Machine-learning estimates, not calculations

Formula & Symmetry & Case & Method & Remark & Result \\
\hline
monoclinic hafnium dioxide & P21/c, No. 14 & defect pair of a nitrogen interstitial defect and copper incorporated on the hafnium sublattice (N_i–Cu_Hf) & surrogate hybrid DFT (HSE06) & - & complex binding energy ((Cu_Hf–N_i)′′′′ formed from Cu_Hf′′′ + N_i′, positive = bound) 0.01 eV \\
4H-carborundum & - & defect pair of sulfur incorporated on the carbon sublattice and chlorine incorporated on the carbon sublattice (S_C–Cl_C) & ML-hybrid DFT (HSE06) & shallow levels aren't counted & transition level ε(5+/4+) measured from the VBM 1.02 eV \\
monoclinic ZrO2 & P21/c & As on Zr's site next to interstitial Fe & surrogate hybrid DFT (HSE06) & - & complex binding energy (neutral pair from neutral constituents, positive = bound) 1.8 eV \\
zinc-blende InP & F-43m & Be on In's site next to Mo on In's site & ML-estimated hybrid DFT (HSE06) & - & complex binding energy ((Be_In–Mo_In)• formed from Be_In′ + Mo_In••, positive = bound) 0.52 eV \\